Estimates, from a fitted model

# ML-estimated lattice thermal conductivity κ_L [W/m·K]; ML-estimated Debye temperature [kelvin]; ML-estimated volume per atom V₀ [Å^3]; ML-estimated thermal conductivity [W/m·K]; ML-estimated bulk modulus [GPa]
Mo0.081W0.729CoSb, 3.36, 310, 16.85, 3.8, 169
SiGa2Al2, 4.36, 330, 18.01, 51, 75
Pt0.98Rh0.02As2, 18.0, 370, 17.66, 14, 213
Ni0.708Pd0.808Au0.4356Cu0.0484, 4.26, 280, 13.87, 78, 179
ZrIrBi, 7.9, 250, 21.6, 6.5, 149
CuCdGaAg3, 1.11, 220, 16.52, 73, 90
TeAsP, 2.52, 210, 25.1, 2.8, 31.8
ZrCo0.97Ir0.03Zn, 6.2, 360, 15.70, 12, 127